Compound	Functional	Result
P4/mmm K2PtCl4(001) on P-3m1 HfS2(0001)	ML-r2SCAN+rVV10 with HSE06 band edges	VBM of K2PtCl4 relative to HfS2 0.84 eV
Y2Si2O7(110) on Te(10-10)	ML-r2SCAN+rVV10 with HSE06 band edges	VBM of Y2Si2O7 relative to Te -3.03 eV
P42/mmc PtS(101) on Immm CsO(011), fit 2	ML-r2SCAN+rVV10 with HSE06 band edges	VBM of PtS relative to CsO -0.33 eV
CuGaTe2(110) on AlGaAs2(112) [zincblende (110)]	ML-r2SCAN+rVV10 with HSE06 band edges	VBM of CuGaTe2 relative to AlGaAs2 0.37 eV
RbLuO2(0001) on monoclinic Ga2O3(100)	ML-r2SCAN+rVV10 with HSE06 band edges	VBM of RbLuO2 relative to Ga2O3 3.36 eV
PbS(100) on AgAlO2(10-10), fit 2	ML-r2SCAN+rVV10 with HSE06 band edges	VBM of PbS relative to AgAlO2 1.99 eV
YScO3(110) on CdZnTe2(100) [zincblende (110)], fit 2	ML-r2SCAN+rVV10 with HSE06 band edges	VBM of YScO3 relative to CdZnTe2 -2.27 eV
P213 ZrOS(110) on R-3 ZnSnF6(01-12)	ML-r2SCAN+rVV10 with HSE06 band edges	VBM of ZrOS relative to ZnSnF6 4.13 eV
KMgF3(100) on CaO2H2(0001)	ML-r2SCAN+rVV10 with HSE06 band edges	VBM of KMgF3 relative to CaO2H2 -1.97 eV
KBr(110) on ZnSnF6(01-12)	ML-r2SCAN+rVV10 with HSE06 band edges	VBM of KBr relative to ZnSnF6 3.96 eV
SrCl2(110) on Cu2O(110)	ML-r2SCAN+rVV10 with HSE06 band edges	VBM of SrCl2 relative to Cu2O -2.99 eV
MgIn2S4(100) on Cu2ZnSnS4(100)	ML-r2SCAN+rVV10 with HSE06 band edges	VBM of MgIn2S4 relative to Cu2ZnSnS4 -1.38 eV
NaBr(100) on SrN6(001)	ML-r2SCAN+rVV10 with HSE06 band edges	VBM of NaBr relative to SrN6 0.28 eV
triclinic HfZrO4(001) [baddeleyite (001)] on K2Se3(100)	ML-r2SCAN+rVV10 with HSE06 band edges	VBM of HfZrO4 relative to K2Se3 -2.38 eV
Ba2TiO4(001) on cubic HfO2(111)	ML-r2SCAN+rVV10 with HSE06 band edges	VBM of Ba2TiO4 relative to HfO2 0.97 eV
SiO2(100) (I-42d) on KBrO3(11-20)	ML-r2SCAN+rVV10 with HSE06 band edges	VBM of SiO2 relative to KBrO3 -1.66 eV